MoZnB (molybdenum zinc boride) [Cmcm] | ML-DFT-r2SCAN | resistivity at 300 K 19.9 μΩ cm
Ga24V2O41 (gallium vanadium oxide) [C2] | ML-DFT-r2SCAN | predicted band gap 2.58 eV
Ga0.5625In0.4375P/InSb0.375P0.625 heterojunction, coherently strained to (110)-oriented In0.275Al0.725As | ML-HSE06 with spin–orbit coupling (remark: this method failed a lab check) | electron barrier from the first layer into the second -0.22 eV
amorphous Zr0.8Y0.2O1.9 on Si | ML-r2SCAN with hybrid band edges (remark: a learned potential made the glass; this method failed a lab check) | electron barrier 1.25 eV
Cr2N [P2/c] | ML-DFT-PBEsol | resistivity at 300 K 92 μΩ cm
Pnma K2SO4(100) on P-3m1 SrZn2P2(0001) | ML-r2SCAN+rVV10 with HSE06 band edges | valence offset (film less substrate) -3.43 eV
PaSe (protactinium selenide) [Pm-3m], (221) surface | ML-DFT-r2SCAN | work function 3.06 eV
Cd0.6875Zn0.3125Se/In0.6875Al0.125Ga0.1875As0.5P0.5 heterojunction, coherently strained to (001)-oriented InP | ML-HSE06 with spin–orbit coupling (remark: this method failed a lab check) | electron barrier from the first layer into the second 0.16 eV
WAsO4F [P-6] | ML-r2SCAN+U | mean electron mass 2.40 electron masses
C15H12BrClN2O3 [Cc] | ML-DFT-HSE06 | predicted band gap 3.45 eV
In0.1875Ga0.8125Sb/GaAs0.125Sb0.875 on GaSb(001) | ML-HSE06 with spin–orbit coupling (remark: this method failed a lab check) | electron barrier from the first layer into the second -0.07 eV
Ba2CrTeO6 [P21/c] | ML-r2SCAN+U, with HSE06's ε∞ | static permittivity 18.1
Cu3VS4(110)/CuGaS2(101) junction, coincidence cell 2 | ML-r2SCAN+rVV10 (remark: this method failed a lab check) | work of separation 0.84 J/m²
Nb3La3Ba6Ge3O34(010) surface [Cm] | ML-DFT-r2SCAN | surface energy 0.85 J/m²
AlAs0.4375Sb0.5625/In0.3125Ga0.6875As0.3125Sb0.6875 on In0.3125Ga0.6875As(110) | ML-HSE06 with spin–orbit coupling (remark: this method failed a lab check) | hole barrier from the first layer into the second -0.73 eV
Pt5Ge2 (platinum germanide) [Ibam], Pt–Ge antisite pair, charge: 0 | ML-DFT-r2SCAN | energy to exchange two nearby atoms 1.56 eV
Y3BiO6 (yttrium bismuth oxide) [Ibca] | ML-r2SCANh | predicted band gap 3.77 eV
elemental magnesium [R-3m], barium dissolved at low concentration | ML-r2SCAN+rVV10 | heat of solution from its element 1.24 eV
Ta3NiC [Cmcm] | ML-DFT-r2SCAN | bulk modulus 253 GPa
Ni5Mn4In6Ge3O24 [C2/m] | ML-DFT-r2SCAN | shear modulus 70 GPa
W-V-Cu compound W5VCu12 [P2_1/m] | ML-DFT-r2SCAN | energy of formation 0.10 eV per atom
Ba-Pt-Mn compound BaPt2Mn2 [P-3m1], (01-11) surface | ML-DFT-r2SCAN | adsorption energy of S by r2SCAN -2.12 eV
InAs/MgSe heterojunction, coherently strained to (001)-oriented InAs | ML-HSE06 with spin–orbit coupling (remark: this method failed a lab check) | hole barrier from the first layer into the second 1.65 eV
La-Ag compound La4Ag5 [I4/mmm] | ML-DFT-r2SCAN | predicted band gap 0.00 eV